Estimates for ideal, clean interfaces

{"formula": "tetragonal TiAl(001)/cubic HfO₂(110) stack", "xc": "surrogate r2SCAN+rVV10", "remark": "this method failed a lab check: work of separation", "interfacial work of separation [J m⁻²]": 2.63}
{"formula": "cubic SrHg(100)/η′-Cu₆Sn₅(001) stack", "xc": "surrogate r2SCAN+rVV10", "interfacial work of separation [J m⁻²]": 1.75}
{"formula": "cubic Si(100)/SiO₂(001) [I4̄2d] stack", "xc": "surrogate r2SCAN+rVV10", "interfacial work of separation [J m⁻²]": 2.07}
{"formula": "fcc Pt(110)/tetragonal TiAl₃(112) stack", "xc": "surrogate r2SCAN+rVV10", "interfacial work of separation [J m⁻²]": 4.83}
{"formula": "Fm-3m Cu(111) on Fm-3m CoO(100)", "xc": "surrogate r2SCAN+rVV10", "remark": "this method failed a lab check: work of separation", "interfacial work of separation [J m⁻²]": 1.32}
{"formula": "β-BeO₂H₂(011)/cubic SnF₃(100) stack", "xc": "surrogate r2SCAN+rVV10", "interfacial work of separation [J m⁻²]": 0.64}
{"formula": "P63/mmc ZrNi3(10-10) on P4/nmm SrTiN2(001)", "xc": "surrogate r2SCAN+rVV10", "remark": "this method failed a lab check: work of separation", "interfacial work of separation [J m⁻²]": 1.4}
{"formula": "cubic TaN(100)/D03 LaMg₃(111) stack", "xc": "surrogate r2SCAN+rVV10", "interfacial work of separation [J m⁻²]": 2.08}
{"formula": "orthorhombic PtSi(100)/body-centered tetragonal In(101) stack", "xc": "surrogate r2SCAN+rVV10", "interfacial work of separation [J m⁻²]": 1.91}
{"formula": "Pbcn Mo2C(101) on P-62m TaN(10-11)", "xc": "surrogate r2SCAN+rVV10", "interfacial work of separation [J m⁻²]": 3.77}
{"formula": "α-Pt₂Si(101)/tetragonal InBi(001) stack", "xc": "surrogate r2SCAN+rVV10", "interfacial work of separation [J m⁻²]": 1.27}
{"formula": "CsCl-type TbZn(110)/fcc Cu(111) stack", "xc": "surrogate r2SCAN+rVV10", "interfacial work of separation [J m⁻²]": 2.78}
{"formula": "R-3m B13C2(0001) on P63/mmc K3P(10-10)", "xc": "surrogate r2SCAN+rVV10", "remark": "this method failed a lab check: work of separation", "interfacial work of separation [J m⁻²]": 1.08}
{"formula": "tetragonal InBi(102)/rhombohedral Sr₂NI(101̄4) stack", "xc": "surrogate r2SCAN+rVV10", "remark": "this method failed a lab check: work of separation", "interfacial work of separation [J m⁻²]": 0.64}
{"formula": "CuAu(101)/MoC(101̄1) (tungsten carbide structure) interface", "xc": "surrogate r2SCAN+rVV10", "remark": "this method has passed no lab check, and failed one on pairs that react", "interfacial work of separation [J m⁻²]": 2.84}
{"formula": "cubic V₃Ge(100)/tetragonal TaP(001) stack", "xc": "surrogate r2SCAN+rVV10", "interfacial work of separation [J m⁻²]": 5.46}
{"formula": "Tl(0001) on C(110) (diamond structure)", "xc": "surrogate r2SCAN+rVV10", "remark": "this method failed its lab check", "interfacial work of separation [J m⁻²]": 1.58}
{"formula": "Cr(110)/WO₂(111) (tugarinovite structure) interface", "xc": "surrogate r2SCAN+rVV10", "remark": "this method has passed no lab check, and failed one on pairs that react", "interfacial work of separation [J m⁻²]": 2.92}
{"formula": "bcc Ta(111)/hexagonal Tm(0001) stack", "xc": "surrogate r2SCAN+rVV10", "interfacial work of separation [J m⁻²]": 3.43}
{"formula": "tetragonal TiAl(001)/AlB2-type ThNi₂(0001) stack", "xc": "surrogate r2SCAN+rVV10", "interfacial work of separation [J m⁻²]": 4.98}
{"formula": "I-4 Zr3Te(110) on P6/mmm LaCu2(10-11)", "xc": "surrogate r2SCAN+rVV10", "interfacial work of separation [J m⁻²]": 2.81}
{"formula": "tetragonal Nb₅Te₄(110)/trigonal PtSe₂(0001) stack", "xc": "surrogate r2SCAN+rVV10", "interfacial work of separation [J m⁻²]": 0.4}
{"formula": "fcc Au(100)/orthorhombic AgCuS(010) stack", "xc": "surrogate r2SCAN+rVV10", "remark": "this method failed a lab check: work of separation", "interfacial work of separation [J m⁻²]": 1.32}
{"formula": "Pt(001) on Ti2N(111) (anti-rutile structure)", "xc": "surrogate r2SCAN+rVV10", "remark": "this method has passed no lab check, and failed one on pairs that react", "interfacial work of separation [J m⁻²]": 4.55}